K$_2$HgAcF$_8$ (P$\bar{1}$) / ML-r²SCAN / CBM effective mass 25.1 mₑ
(10$\bar{1}$0) NbRhZn surface (P$\bar{6}$2m) / ML-r²SCAN / surface energy σ 2.15 J/m2
Nd$_4$Zn$_3$ (I$\bar{4}$3d) / ML-r²SCAN, quasi-harmonic to first order / r2SCAN-calculated average linear thermal expansivity at T = 300 K 14.2 10⁻⁶/K
NaRuBr$_6$ (R$\bar{3}$m) / ML-r²SCAN+rVV10 / valence-band hole effective mass 1.30 mₑ